Wherever a method is named below, the value is a machine-learned estimate of what it would give, not a calculation or measurement. Some random noise has been added.

The relaxed separation energy per unit area that ML-predicted r2SCAN assigns to the Pb(001)/ζ-Fe2N-type Mo2C(111) stack with an amount of Cl equivalent to 0.83 ML between the layers (remark: not checked against measurements) is 0.1 J/m2.
Entry for an interface holding N impurities at 5.3e14 cm⁻² between Pt(111) and A-type sesquioxide-type La2O3(0001) (remark: not checked against measurements): ML-predicted r2SCAN relaxed work of separation (impurity left on the energetically preferred surface) = 0.9 J/m².
Here the separation energy per unit area (after relaxation, impurity kept on the side that minimizes the energy) for the Ru(0001)-on-PbO(001) (litharge structure) interface carrying 1.3e15 Ti atoms per square centimetre (remark: this method failed a lab check: a work of adhesion's change between two substrates) is given by ML-predicted r2SCAN+rVV10 as 0.53 J/m².
The short answer is that the ML-predicted r2SCAN+rVV10 impurity-modified work of separation for TiN(001) on rhombohedral trifluoride-type AlF3(01-12) with P at a coverage of 0.30 ML trapped beneath the film (remark: this method failed a lab check: a work of adhesion's change between two substrates) is about 0.3 J/m².
The ML-predicted r2SCAN+rVV10 functional places the work of separation (relaxed, with the impurity staying on whichever surface gives the lower energy) for Sn(100) deposited over 1.17 ML of O on SiO2(111) (α-cristobalite structure) (remark: this method failed a lab check: a work of adhesion's change between two substrates) at 0.26 J/m².
The entry for In(101) on TiSi-ended Ti5Si3(10-11) (Mn5Si3 structure) with 2.5e14 Zr atoms per square centimetre trapped beneath the film (remark: not checked against measurements) records the ML-predicted r2SCAN interfacial work of separation (both surfaces relaxed, impurity retained by the one that binds it more strongly) as 1.9 J/m².
Based on ML-predicted r2SCAN, the interfacial work of separation for the interface between Ni(001) and SrO(001) (rock salt structure) containing 1.1e15 atoms/cm² of C (remark: not checked against measurements) is estimated at 0.46 J/m².
